{"compound": "YSc3C2S2", "space_group": "P3m1", "method": "ML-r²SCAN shifted to the HSE06 gap", "η_max of an ideal 0.5 μm thick solar cell (direct transitions only) [%]": 8}
{"compound": "rhombohedral V4ScPBi2", "space_group": "R3m", "method": "ML-r2SCAN meta-GGA", "ρλ [×10⁻¹⁶ Ω m²]": 36}
{"compound": "tetragonal YbTl2O4Br", "space_group": "P4/mmm", "system": "at 300 K", "method": "ML-r2SCAN meta-GGA", "lattice thermal conductivity [W/(m·K)]": 5}
{"compound": "ScPd2Ga on O-terminated diamond(111)", "method": "ML-r²SCAN with HSE06 band edges", "remark": "this method failed a lab check", "Schottky barrier Φ_p [eV]": 1.4}